Surrogate-model predictions for known or invented materials (not simulated directly)

[ML-r2SCAN+rVV10] amorphous 31.7Y₂O₃–49.3SiO₂–9.2La₂O₃–9.9ZrO₂ (mol%) (remark: a learned potential made the glass): density = 4.56 g/cm³
[an ML model of a dielectric-dependent hybrid with spin–orbit coupling] calcium stannate/Ba₀.₅Sr₀.₅GeO₃ interface, coherently strained to (001)-oriented PrScO₃ (remark: this method failed a lab check): hole barrier from the first layer into the second = -0.96 eV
[ML-DFT-HSE06] InLi₂V₂Te₈ (Imm2): estimated band gap = 0.07 eV
[ML-r2SCAN with HSE06 band edges] Ga₄Si₃As₆C₃N₆ (R3̄c), gallium-on-nitrogen antisite (remark: further charges may be stable): transition level above valence band (+1/0) = 0.57 eV
[ML-DFT-r2SCAN] CdMnO₃ (101̄0) surface (P6₃/mmc): surface energy = 1.08 J/m2
[ML-r2SCAN with HSE06 band edges] alumina (R3̄c), terbium substituting for aluminum (remark: further charges may be stable; 4f levels left out): transition level above valence band (0/-1) = 7.56 eV
[ML-DFT-r2SCAN] crystalline W3V on amorphous ZrO2 (remark: a learned potential made the glass): unrelaxed work of separation = 3.27 J/m²
[ML-r2SCAN+rVV10] amorphous 47.9ZnO–26.6SnO₂–19.1HfO₂–6.4In₂O₃ (mol%) (remark: a learned potential made the glass): formation energy = -2.11 eV/atom
[ML-r2SCAN with HSE06's shift] amorphous 49Al₂O₃–34La₂O₃–17Ta₂O₅ (mol%) (remark: a learned potential made the glass; this method failed a lab check): estimated Tauc gap = 5.39 eV
[ML-HSEsol] SrCaYInTe₄ (P2/m): estimated band gap = 0.83 eV
[ML-DFT-PBEsol] Y₅AgIn₄ (P4/mmm): bulk modulus = 65 GPa
[ML-DFT-HSE06] YGa₈Al₇Sb₁₆ (I4̄2m): formation energy = -0.25 eV/atom
[ML-HSE06 with spin–orbit coupling] Si₀.₆₈₇₅Ge₀.₁₈₇₅Sn₀.₁₂₅/Hg₀.₁₈₇₅Zn₀.₈₁₂₅S₀.₃₇₅Se₀.₆₂₅ interface, coherently strained to (001)-oriented AlP₀.₇₅Sb₀.₂₅ (remark: this method failed a lab check): electron barrier from the first layer into the second = -0.09 eV
[ML-r2SCAN+rVV10] ordered K₀.₅Rb₁.₅Se₃ (P2₁/c) (remark: without LO-TO splitting): highest zone-center phonon frequency = 251 cm-1
[an ML model of a learned potential] amorphous 69.4MgO–26.9SiO₂–3.6La₂O₃ (mol%): density = 3.23 g/cm³
[ML-r2SCAN+rVV10] C₂₂H₁₆CuTl₂O₈S₈ (P1̄): formation energy = -0.23 eV/atom